Machine-learning estimates, not calculations

1. HfO<sub>2</sub> (hafnium(IV) oxide) [Pca2<sub>1</sub>], Lu<sub>Hf</sub>–Se<sub>O</sub> complex: ML-predicted HSE E<sub>bind</sub> (Lu<sub>Hf</sub><sup>-</sup> + Se<sub>O</sub><sup>-</sup> -> (Lu<sub>Hf</sub>-Se<sub>O</sub>)<sup>2-</sup>, positive = bound) 0.05 eV
2. 4H-carborundum, Au<sub>C</sub>–Pt<sub>C</sub> complex: ML-predicted HSE E<sub>bind</sub> (Au<sub>C</sub><sup>0</sup> + Pt<sub>C</sub><sup>+</sup> -> (Au<sub>C</sub>-Pt<sub>C</sub>)<sup>+</sup>, positive = bound) 1.47 eV
3. cubic gallium monoarsenide, B<sub>Ga</sub>–C<sub>Ga</sub> complex: ML-HSE E<sub>bind</sub> (E<sub>F</sub> at the CBM, positive = bound) 0.03 eV
4. monoclinic ZrO2 [P21/c], In on Zr's site next to N on O's site: surrogate HSE E<sub>bind</sub> (Fermi level at the host's own trapped hole's level, positive = bound) 1.26 eV
5. α-aluminum(III) oxide [R-3c], La<sub>Al</sub>–P<sub>Al</sub> complex: estimated HSE E<sub>bind</sub> (neutral pair from neutral constituents, positive = bound) 0.51 eV
6. diamond cubic elemental silicon, Mn<sub>i</sub>–Mn<sub>i</sub> complex: ML-predicted HSE E<sub>bind</sub> (Mn<sub>i</sub><sup>0</sup> + Mn<sub>i</sub><sup>0</sup> -> (Mn<sub>i</sub>-Mn<sub>i</sub>)<sup>0</sup>, positive = bound) 1.13 eV
7. zinc-blende gallium monophosphide, In<sub>Ga</sub>–In<sub>Ga</sub> complex: estimated HSE E<sub>bind</sub> (neutral pair from neutral constituents, positive = bound) 0 eV
8. wurtzite gallium mononitride, Li<sub>Ga</sub>–Y<sub>Ga</sub> complex: surrogate HSE E<sub>bind</sub> (neutral pair from neutral constituents, positive = bound) 0.35 eV